Values estimated by a neural network (not calculations)

Compound  Theory  Remark  Formation energy [eV per atom]
a-ZnO–HfO2–ZrO2 (63 mol% ZnO, 25 mol% HfO2, 12 mol% ZrO2)  ML-r2SCAN+rVV10  a learned potential made the glass  -2.53